Estimated by a model fitted to DFT

Task: estimate the ML-r2SCAN+rVV10 result for Pm-3m ScRh3(100) on I-42m Cu2CdSnS4(001) (remark: this method failed a lab check: work of separation).
Answer: work of interfacial separation 2.44 J/m²